Estimated by a model fitted to DFT

Q: What does surrogate r2SCAN+rVV10 give for Fm-3m Rh2P(111) on P-6m2 WC(10-10)?
A: The work of separation is 3.66 J/m².

Q: What does surrogate r2SCAN+rVV10 give for a ScPt(111)/LaRu2(111) junction?
A: The work of separation is 2.64 J/m².

Task: estimate the surrogate r2SCAN+rVV10 result for a PrH2(111)/TaP(001) junction.
Answer: work of separation 2.89 J/m²

Q: What does surrogate r2SCAN+rVV10 give for a TaSe3(001)/MgCu2(110) junction?
A: The work of separation is 1.64 J/m².

Q: What does surrogate r2SCAN+rVV10 give for P63/mmc Ta4AlC3(0001) on Fd-3m LaPt2(110)?
A: The work of separation is 3.92 J/m².

Q: What does surrogate r2SCAN+rVV10 give for 4H SiC(10-10) on Pmc21 ScAlN2(100) [wurtzite (11-20)]?
A: The work of separation is 2.85 J/m².

Task: estimate the surrogate r2SCAN+rVV10 result for an Al(100)/Ti2GaC(0001) junction.
Answer: work of separation 4.04 J/m²

Task: estimate the surrogate r2SCAN+rVV10 result for Fm-3m Ag(100) on Pnma SrRuO3(010).
Answer: work of separation 1.71 J/m²

Task: estimate the surrogate r2SCAN+rVV10 result for an AlP(110)/monoclinic Al2O3(100) junction.
Answer: work of separation 0.56 J/m²

Task: estimate the surrogate r2SCAN+rVV10 result for a PtSn(10-11)/CsBr(110) junction (remark: this method failed a lab check: work of separation).
Answer: work of separation 0.59 J/m²

Q: What does surrogate r2SCAN+rVV10 give for Fm-3m NaF(100) on Fm-3m PbSe(100)?
A: The work of separation is 0.37 J/m².

Q: What does surrogate r2SCAN+rVV10 give for P21212 Pd7Se4(010) on P-6m2 ZrTe(10-11)?
A: The work of separation is 2.93 J/m².

Q: What does surrogate r2SCAN+rVV10 give for Fm-3m VH2(111) on P21/c Ba2TiO4(001) (remark: this method failed a lab check: work of separation)?
A: The work of separation is 0.44 J/m².

Q: What does surrogate r2SCAN+rVV10 give for a MgGeP2(110)/CuGaS2(101) junction?
A: The work of separation is 0.79 J/m².

Q: What does surrogate r2SCAN+rVV10 give for Pm-3m CoGa(111) on Pm-3m TmTl(111)?
A: The work of separation is 3.12 J/m².

Q: What does surrogate r2SCAN+rVV10 give for a Sc3InN(100)/YP(100) junction?
A: The work of separation is 1.51 J/m².